Formula  Space group  Case  Method  Result
MgO₆H₁₂I₈  No. 2  (11̄1)-oriented surface  ML-RPBE  adsorption energy of C by RPBE 4.62 eV
BaAgAu₂Sn  No. 119  (100)-oriented surface  ML-DFT (r2SCAN)  adsorption energy of H by r2SCAN -0.06 eV
Lu31Bi29S  Cm  (001) surface  ML-RPBE  adsorption energy of H by RPBE -0.14 eV
ErNb₂Si₆  No. 63  (110)-oriented surface  an ML model of the study of adsorption in HSE06 (starting from r²SCAN's structures)  adsorption energy of O by HSE06 -1.50 eV
CaZr₄O₄  No. 10  (001)-oriented surface  ML-DFT (r2SCAN)  adsorption energy of HCOO by r2SCAN -3.46 eV
Mg3Zn20Au6  Fm-3m  (100) surface  ML-DFT (r2SCAN)  adsorption energy of H by r2SCAN -0.06 eV
Fe₂CoHf₅  No. 55  (041)-oriented surface  an ML model of the study of adsorption in HSE06 (starting from r²SCAN+rVV10's structures)  adsorption energy of O by HSE06 -3.08 eV
La₅MgTe₈  No. 82  (105)-oriented surface  ML-DFT (r2SCAN)  adsorption energy of H by r2SCAN -0.69 eV
ScTi₂La  No. 65  (100)-oriented surface  an ML model of the study of adsorption in HSE06+D4 (starting from r²SCAN's structures)  adsorption energy of OH by HSE06+D4 -2.54 eV
Sc₄PtSe₈  No. 12  (111̄)-oriented surface  ML-DFT (r2SCAN)  adsorption energy of H2O by r2SCAN -1.00 eV
V₁₂Ga₃Ge  No. 47  (031)-oriented surface  an ML model of the study of adsorption in HSE06 (starting from r²SCAN's structures)  adsorption energy of O by HSE06 -2.82 eV
Cr₃Al₂Si₄  No. 5  (001)-oriented surface  ML-DFT (r2SCAN)  adsorption energy of C by r2SCAN 2.00 eV